ML-DFT-r2SCAN predicts that Hf(TeO$_{3}$)$_{2}$ (space group P2$_{1}$/c, #14) (remark: without LO-TO splitting) has a highest phonon wavenumber at q = 0 (without LO–TO splitting) of 858 cm^-1.